# Learned estimates of DFT results for possibly hypothetical materials (not simulated directly)

Calculations on Nb on V's site in V2O3(SO3)2 (P21/c) (in the growth that favours it most) with ML-r²SCAN+rVV10 with HSE06 band edges (remark: further charges may be stable) yield a defect formation energy with E_F halfway between the VBM and CBM of 0.88 eV.
Calculations on Pr₂Pb₂Ge (010) (Immm, #71) with ML-r²SCAN yield a work function Φ of 3.69 eV.
Calculations on UGa₇Cu₃₆O₃₂ (P2₁/c, #14) with ML-r²SCAN yield a high-frequency dielectric constant of 6.98.
With ML-r²SCAN, we obtain for amorphous Hf₀.₈₃Ta₀.₁₄Al₀.₀₃O₂.₀₆ (remark: a learned potential made the glass) a static dielectric constant ε_0 of 19.1.